Output of a DFT surrogate for known or invented materials.

When β-Al0.25In0.25Ga1.5O3/β-Al1.25Ga0.75O3 on β-Ga2O3(010) is calculated with an ML model of a dielectric-dependent hybrid + spin-orbit coupling (remark: this method failed a lab check), the conduction band offset ΔEc (positive if lower in β-Al0.25In0.25Ga1.5O3) is 1.29 eV.

We ran an ML model of a dielectric-dependent hybrid + spin-orbit coupling on the Na0.5K0.5NbO3/Y0.5La0.5ScO3 interface grown on NdScO3(001) (remark: this method failed a lab check) and found that its conduction band offset ΔEc (positive if lower in K0.5Na0.5NbO3) is 3.18 eV.

We ran an ML model of a dielectric-dependent hybrid + spin-orbit coupling on the β-In0.5Al0.5GaO3/β-In0.25Al0.75GaO3 interface grown on β-In0.25Ga1.75O3(001) (remark: this method failed a lab check) and found that its conduction band offset ΔEc (positive if lower in β-Al0.5In0.5GaO3) is 0.40 eV.

When the Ca0.5Sr0.5HfO3/Ba0.5Ca0.5Sn0.75Ti0.25O3 interface grown on AgTa0.75Nb0.25O3(001) is calculated with an ML model of a dielectric-dependent hybrid + spin-orbit coupling (remark: this method failed a lab check), the conduction band offset ΔEc (positive if lower in Sr0.5Ca0.5HfO3) is -1.41 eV.